Learned estimates of DFT results for possibly hypothetical materials (not first-principles results):

Within an ML model of a dielectric-dependent hybrid + spin-orbit coupling, the AgNbO3/LaScO3 heterojunction, coherently strained to (001)-oriented Ba0.5Pb0.5TiO3 (remark: this method failed a lab check) is found to have a VBO (AgNbO3 relative to LaScO3) of 0.8 eV. the β-AlxIn1−xGaO3 (x = 0.75)/β-Al0.5In0.25Ga1.25O3 heterojunction, coherently strained to (010)-oriented β-Al0.25Ga1.75O3 was studied in an ML model of a dielectric-dependent hybrid + spin-orbit coupling (remark: this method failed a lab check), where its VBO (β-Al0.75In0.25GaO3 relative to β-Al0.5In0.25Ga1.25O3) equals -0.1 eV. Within an ML model of a dielectric-dependent hybrid + spin-orbit coupling, the SrHfxTi1−xO3 (x = 0.5)/PbSnO3 heterojunction, coherently strained to (001)-oriented SrTiO3 (remark: this method failed a lab check) is found to have a VBO (SrHf0.5Ti0.5O3 relative to PbSnO3) of -0.8 eV. Within an ML model of a dielectric-dependent hybrid + spin-orbit coupling, PbTiO3/Sr0.5Pb0.5TiO3 on YInO3(001) (remark: this method failed a lab check) is found to have a VBO (PbTiO3 relative to Sr0.5Pb0.5TiO3) of 0.1 eV. Within an ML model of a dielectric-dependent hybrid + spin-orbit coupling, LaAlO3/CaSnO3 on KNbO3(001) (remark: this method failed a lab check) is found to have a VBO (LaAlO3 relative to CaSnO3) of 0.8 eV. Ca0.5Pb0.5Zr0.75Sn0.25O3/Ba0.5Sr0.5GeO3 on LaLuO3(001) was studied in an ML model of a dielectric-dependent hybrid + spin-orbit coupling (remark: this method failed a lab check), where its VBO (Ca0.5Pb0.5Zr0.75Sn0.25O3 relative to Ba0.5Sr0.5GeO3) equals 0.5 eV. Sr0.5Ca0.5ZrO3/La0.5Y0.5ScO3 on LaGaO3(001) was studied in an ML model of a dielectric-dependent hybrid + spin-orbit coupling (remark: this method failed a lab check), where its VBO (Sr0.5Ca0.5ZrO3 relative to La0.5Y0.5ScO3) equals -0.6 eV. Within an ML model of a dielectric-dependent hybrid + spin-orbit coupling, the β-(InxGa1−x)2O3 (x = 0.125)/β-Al1.25In0.25Ga0.5O3 heterojunction, coherently strained to (010)-oriented β-Al0.25Ga1.75O3 (remark: this method failed a lab check) is found to have a VBO (β-In0.25Ga1.75O3 relative to β-Al1.25In0.25Ga0.5O3) of 0.1 eV. the β-Al1.25In0.25Ga0.5O3/β-Al1.5In0.25Ga0.25O3 heterojunction, coherently strained to (−201)-oriented β-Ga2O3 was studied in an ML model of a dielectric-dependent hybrid + spin-orbit coupling (remark: this method failed a lab check), where its VBO (β-Al1.25In0.25Ga0.5O3 relative to β-Al1.5In0.25Ga0.25O3) equals 0.1 eV. the PbZrxHf1−xO3 (x = 0.25)/SrSnO3 heterojunction, coherently strained to (001)-oriented BiScO3 was studied in an ML model of a dielectric-dependent hybrid + spin-orbit coupling (remark: this method failed a lab check), where its VBO (PbZr0.25Hf0.75O3 relative to SrSnO3) equals 1.4 eV. the LaGaxLu1−xO3 (x = 0.75)/KTaO3 heterojunction, coherently strained to (001)-oriented NaNbO3 was studied in an ML model of a dielectric-dependent hybrid + spin-orbit coupling (remark: this method failed a lab check), where its VBO (LaGa0.75Lu0.25O3 relative to KTaO3) equals 0.4 eV. Within an ML model of a dielectric-dependent hybrid + spin-orbit coupling, the β-(AlxGa1−x)2O3 (x = 0.375)/β-Al0.75In0.5Ga0.75O3 heterojunction, coherently strained to (010)-oriented β-Al1.5In0.5O3 (remark: this method failed a lab check) is found to have a VBO (β-Al0.75Ga1.25O3 relative to β-Al0.75In0.5Ga0.75O3) of 0.0 eV.